Machine-learning estimates, not calculations

At the ML-r2SCAN+rVV10 level, I4/mcm SrS2(112) on Pm-3m CsBr(110) shows an ideal work of separation of 0.76 J/m².
According to ML-r2SCAN+rVV10, KMgH₃(100) with a LiCoO₂(10-14) overlayer has an ideal work of separation of 0.84 J/m².
According to ML-r2SCAN+rVV10, Nb₄AlC₃(0001) with a Ni(111) overlayer has an ideal work of separation of 5.09 J/m².
According to ML-r2SCAN+rVV10, Cd(0001)/Sb₂O₃(100) (valentinite structure) (remark: this method failed a lab check: a work of adhesion's change between two substrates) has an ideal work of separation of 0.19 J/m².